Predictions of a model fitted to DFT for known or invented materials (not simulated directly):

Hg1 Li1 O5 Pu1 (C2/c), (11-1) face by ML-r2SCAN -> valence band maximum below the vacuum level 6.73 eV
Cu2 Gd2 La2 O10 Ti1 (P21/c), (011) face by ML-r2SCAN -> valence band maximum below the vacuum level 5.09 eV
F3 Sm1 (Pnma), (112) face by ML-r2SCAN (remark: 4f levels left out) -> valence band maximum below the vacuum level 9.01 eV
FrTl3O5 (Pnma), (101) surface by ML-r2SCAN -> valence band maximum below the vacuum level 4.85 eV
Cd6 S2 Se4 Te3 Zn3 (P3), (10-12) face by ML-r²SCAN+rVV10 -> valence band maximum below the vacuum level 5.75 eV
PbHfO3 (P4/nmm), (001) surface by ML-r2SCAN -> valence band maximum below the vacuum level 4.92 eV
Cu1 Rb1 Te3 Zr1 (P21/m), (001) face by ML-r2SCAN -> valence band maximum below the vacuum level 3.79 eV
Ge1 N2 Sr1 (Cmce), (010) face by ML-r2SCAN -> valence band maximum below the vacuum level 2.45 eV
As1 F4 Li2 O4 Sb1 (P-1), (212) face by ML-r²SCAN+rVV10 -> valence band maximum below the vacuum level 8.48 eV
SnB12Cl12 (Cm), (201) surface by ML-r2SCAN -> valence band maximum below the vacuum level 6.52 eV
Cd1 F1 S1 (P63mc), (21-30) face by ML-r²SCAN+rVV10 -> valence band maximum below the vacuum level 5.70 eV
Ag1 Bi1 Ra1 Te3 (Cmcm), (001) face by ML-r2SCAN -> valence band maximum below the vacuum level 4.73 eV
K1 La1 O8 W2 (C2/m), (100) face by ML-r²SCAN+rVV10 -> valence band maximum below the vacuum level 5.45 eV
Hg3 O6 V2 (P-1), (10-1) face by ML-r²SCAN+rVV10 -> valence band maximum below the vacuum level 6.75 eV
Cd1 H4 K2 (I4/mmm), (101) face by ML-r2SCAN -> valence band maximum below the vacuum level 4.37 eV
Cd1 Cl2 N1 O3 Rb1 (P63/mmc), (10-10) face by ML-r²SCAN+rVV10 -> valence band maximum below the vacuum level 6.65 eV
Al1 Ge1 K1 S6 Si3 (R3m), (11-20) face by ML-r²SCAN+rVV10 -> valence band maximum below the vacuum level 4.91 eV
O6 Tl2 W1 (P21/c), (010) face by ML-r2SCAN -> valence band maximum below the vacuum level 7.38 eV
N3 Na1 Zr2 (Cmcm), (001) face by ML-r2SCAN -> valence band maximum below the vacuum level 4.33 eV
Cr1 N1 O4 P1 V1 (C2), (101) face by ML-r2SCAN -> valence band maximum below the vacuum level 4.47 eV
Be3 Cd4 S8 Zn1 (C2), (101) face by ML-r²SCAN+rVV10 -> valence band maximum below the vacuum level 6.47 eV
Ag2 Ra1 S2 (I41/amd), (101) face by ML-r2SCAN -> valence band maximum below the vacuum level 4.59 eV
B1 C4 N4 Tl1 (I41/a), (112) face by ML-r2SCAN -> valence band maximum below the vacuum level 8.15 eV
Ca6 Mo1 O12 W1 (Pnna), (001) face by ML-r²SCAN+rVV10 -> valence band maximum below the vacuum level 4.71 eV
Ba1 Se3 Te1 (Pnma), (011) face by ML-r²SCAN+rVV10 -> valence band maximum below the vacuum level 5.03 eV
Br6 Na2 Re1 (R-3), (0001) face by ML-r²SCAN+rVV10 -> valence band maximum below the vacuum level 6.77 eV
Ge1 In2 Te4 (P-3m1), (01-12) face by ML-r²SCAN+rVV10 -> valence band maximum below the vacuum level 4.96 eV
O8 Pb2 S1 Zn3 (R-3), (01-12) face by ML-r2SCAN -> valence band maximum below the vacuum level 5.79 eV
Ca3 Ge1 O5 (P4/ncc), (100) face by ML-r2SCAN -> valence band maximum below the vacuum level 4.23 eV
Cd3 O4 Sr1 (Pmn21), (010) face by ML-r2SCAN -> valence band maximum below the vacuum level 5.10 eV
Hg3 Mg1 O4 (C2), (101) face by ML-r2SCAN -> valence band maximum below the vacuum level 6.15 eV
Cl8 Li3 (P21/c), (100) face by ML-r²SCAN+rVV10 -> valence band maximum below the vacuum level 7.23 eV